Estimates for ideal, clean interfaces

With surrogate r²SCAN+rVV10, we obtain for I4/mcm Mo2B(001) on Pnma Co2Si(100) an interfacial work of separation of 5.39 J m⁻².
With surrogate r²SCAN+rVV10, we obtain for SiTe2(0001) on top of HoTl(110) an interfacial work of separation of 1.48 J m⁻².
Calculations on Fm-3m Cu(100) on F-43m GaSb(110) with surrogate r²SCAN+rVV10 (remark: this method failed a lab check: work of separation) yield an interfacial work of separation of 1.64 J m⁻².
With surrogate r²SCAN+rVV10, we obtain for Ti2GaN(0001) on top of Mg2Ge(110) (remark: this method failed a lab check: work of separation) an interfacial work of separation of 2.79 J m⁻².
With surrogate r²SCAN+rVV10, we obtain for Ag(110) on top of InP(100) (remark: this method failed a lab check: work of separation) an interfacial work of separation of 1.69 J m⁻².
With surrogate r²SCAN+rVV10, we obtain for Ru(0001) bonded to PbWO4(001) (remark: this method failed a lab check: a work of adhesion's change between two substrates) an interfacial work of separation of 1.25 J m⁻².
Calculations on Ba4Sb2O(001) on top of La2Sn2O7(100) with surrogate r²SCAN+rVV10 yield an interfacial work of separation of 2.57 J m⁻².
Calculations on PtAl(110) on top of LaSF(001) with surrogate r²SCAN+rVV10 (remark: this method failed a lab check: work of separation) yield an interfacial work of separation of 1.29 J m⁻².
With surrogate r²SCAN+rVV10, we obtain for FePt(001) on top of LaP(100) (remark: this method failed a lab check: work of separation) an interfacial work of separation of 2.42 J m⁻².
Calculations on I4/mcm Mo5Si3(101) on Fddd TiSi2(010) with surrogate r²SCAN+rVV10 yield an interfacial work of separation of 3.86 J m⁻².
Calculations on Pm-3m SrHg(111) on P6/mmm SrPd5(0001) with surrogate r²SCAN+rVV10 yield an interfacial work of separation of 3.49 J m⁻².
Calculations on MoN(10-10) on top of Na(110) with surrogate r²SCAN+rVV10 yield an interfacial work of separation of 1.31 J m⁻².
With surrogate r²SCAN+rVV10, we obtain for tetragonal HfO2(100) on top of NiSi3P4(100) an interfacial work of separation of 0.75 J m⁻².
Calculations on Ti2AlN(0001) on top of NiSi2(111) with surrogate r²SCAN+rVV10 yield an interfacial work of separation of 4.21 J m⁻².
Calculations on P63/mmc AlTi4N3(0001) on Cmcm Zr3AlN(010) with surrogate r²SCAN+rVV10 yield an interfacial work of separation of 3.83 J m⁻².
Calculations on CuAl(001) on top of BaMoO3(100) with surrogate r²SCAN+rVV10 yield an interfacial work of separation of 2.68 J m⁻².